Surrogate-model predictions

silicon, nearest-neighbour configuration of one Bi atom in place of a host Si atom and Cu at an interstitial site by ML-HSE06 => binding energy (attraction positive) for Bi_Si(+1) + Cu_i(0) → Bi_Si–Cu_i(+1) 0.02 eV
α-quartz SiO2 (P3221), V_Si defect and substitutional Al on the Si site on neighbouring sites by surrogate HSE06 => fixed-charge binding energy for Al_Si(-1) + v_Si(-1) → Al_Si–v_Si(-2) 0.69 eV
rutile TiO2 (P42/mnm), Ge_Ti-Li_i pair by ML-HSE06 => binding energy (positive if they attract) (Ge_Ti(0) + Li_i(+1) → Ge_Ti–Li_i(+1)) 0.03 eV
HfZrO4 (Pc), Re on the Zr site paired with interstitial Na, an ordered alloy by surrogate HSE06 => defect-pair binding energy for Re_Zr(+1) + Na_i(+1) → Re_Zr–Na_i(+2) 0.03 eV
wurtzite AlN (P63mc), W occupying one Al site in the first coordination shell of Cl occupying one N site by estimated HSE06 => energy gain upon Cl_N(0) + W_Al(-1) → Cl_N–W_Al(-1) 2.53 eV
Si2N2O (Cmc21), 1NN complex of Cl occupying one O site with the N-on-Si substitution by ML-predicted HSE06 => fixed-charge binding energy for Cl_O(+1) + N_Si(+1) → Cl_O–N_Si(+2) 0.49 eV
sphalerite ZnTe, In on Zn's site next to a vacancy of Zn by ML-estimated HSE06 => binding energy (positive if they attract) (In_Zn(+1) + v_Zn(-1) → In_Zn–v_Zn(0)) 0.48 eV
rutile SnO2 (P42/mnm), Na occupying one Sn site immediately neighbouring Nb on the Sn sublattice by ML-HSE06 => binding energy (positive if they attract) (Na_Sn(-3) + Nb_Sn(+1) → Na_Sn–Nb_Sn(-2)) 1.89 eV
baddeleyite (ZrO2), In_Zr-Ta_Zr complex by estimated HSE06 => binding energy (positive if they attract) (In_Zr(-1) + Ta_Zr(0) → In_Zr–Ta_Zr(-1)) 0.06 eV
α-Al2O3 (R-3c), Be_Al-N_O pair by ML-predicted HSE06 => fixed-charge binding energy (q = +4) 2.56 eV
zinc-blende AlAs, nearest-neighbor pair of an extra, interstitial chlorine atom and substitutional silicon on the arsenic sublattice by surrogate HSE06 => binding energy for E_F pinned at the conduction band's bottom -0.17 eV
baddeleyite-type HfO2, C_Hf-Lu_Hf complex by ML-HSE06 => reaction energy gain for C_Hf(-4) + Lu_Hf(-1) → C_Hf–Lu_Hf(-5) -0.49 eV
4H-SiC, nearest-neighbor pair of a Li interstitial and a Cl_C substitution by estimated HSE06 => neutral-state association energy 1.8 eV
cuprite Cu2O, vacancy left by a missing Cu atom and Sc substituting for Cu on neighbouring sites by estimated HSE06 => binding energy of the complex formed via Sc_Cu(+2) + v_Cu(-1) → Sc_Cu–v_Cu(+1) 1.66 eV
zinc-blende CdTe, B_Cd-V_Te complex by estimated HSE06 => pair binding energy for a Fermi level at the conduction band's bottom 0.05 eV
tetragonal SrTiO3, hydrogen interstitial beside an indium atom occupying a titanium site by ML-predicted HSE06 => binding energy (positive if they attract) (In_Ti(-1) + H_i(+1) → In_Ti–H_i(0)) -0.03 eV
A-La2O3, C on La's site next to In on La's site by surrogate HSE06 => binding energy associated with C_La(+3) + In_La(0) → C_La–In_La(+3) 0.67 eV
wurtzite GaN, As_N-Si_N complex by ML-estimated HSE06 => reaction energy gain for As_N(0) + Si_N(0) → As_N–Si_N(0) 0.56 eV
β-Ga2O3 (C2/m), Hf substituting for Ga and the P-on-Ga substitution side by side by surrogate HSE06 => binding energy (Fermi level at the conduction band's bottom) 0.36 eV
rhombohedral LaAlO3, Sc_La substitutional defect in the first coordination shell of Fe occupying one Al site by estimated HSE06 => charge-neutral pair binding energy 0.12 eV
cubic BAs (F-43m), N substituting for As paired with Zn at a B site by ML-predicted HSE06 => E_B (neutral) 1.1 eV
β-Si3N4, In at a Si site next to Re substituting for Si by surrogate HSE06 => defect-pair binding energy for In_Si(-1) + Re_Si(+2) → In_Si–Re_Si(+1) 1.23 eV
zinc-blende GaAs, C atom occupying an As site paired with an extra, interstitial Na atom by ML-predicted HSE06 => binding energy evaluated at the valence band's top 0.25 eV
2H-WS2, Fe substituting for W paired with an extra, interstitial Cu atom by ML-estimated HSE06 => equilibrium binding energy at the conduction band's bottom 1.05 eV